A fitted model's guesses for real and hypothetical materials (not first-principles results):

Calculations on F on O's site in Au2O3 in Fdd2 with ML-HSE06 (remark: further charges may be stable) yield a (+1/0) thermodynamic transition level above the valence band edge of 1.53 eV.